Values estimated by a neural network for materials that may not exist (not simulated directly):

We ran ML-r²SCAN on amorphous Si50N17Ta27H6 at 2.811 g/cm³ (remark: a learned potential made the glass) and found that its static dielectric constant is 18.